# room-temperature ML-estimated high-frequency dielectric constant for Cu2CdSnS0.9Se3.1
value = '6.9'